triclinic Ce9Th3Mg2As2 (#2) by ML-r2SCAN meta-GGA → ε″ (interband, 0.75 eV) 70
cubic MoFe4Co (#216) by ML-r2SCAN meta-GGA → ε″ (interband, 0.75 eV) 67
tetragonal Si4YAg5 (#123) by ML-r2SCAN meta-GGA → ε″ (interband, 0.75 eV) 39.7
Te3S (Im-3m) by ML-r2SCAN+rVV10 → ε″ (interband, 0.75 eV) 23.1
trigonal SrNi4Cu8 (#157) by ML-r2SCAN meta-GGA → ε″ (interband, 0.75 eV) 55
triclinic CuNiSe2 (#2) by ML-r2SCAN meta-GGA → ε″ (interband, 0.75 eV) 36.7
SrLa2Al9 (R-3m) by ML-r2SCAN meta-GGA → ε″ (interband, 0.75 eV) 78
monoclinic Mg4Ni4Ga3 (#12) by ML-r2SCAN meta-GGA → ε″ (interband, 0.75 eV) 53
tetragonal Pa5Cu2Zn (#140) by ML-r2SCAN meta-GGA → ε″ (interband, 0.75 eV) 99
orthorhombic Hf2RuAl5 (#55) by ML-r2SCAN meta-GGA → ε″ (interband, 0.75 eV) 45.7
tetragonal Zr2CoRh (#123) by ML-r2SCAN meta-GGA → ε″ (interband, 0.75 eV) 41.7
rhombohedral BaScNi2Pd4 (#166) by ML-r2SCAN meta-GGA → ε″ (interband, 0.75 eV) 42.3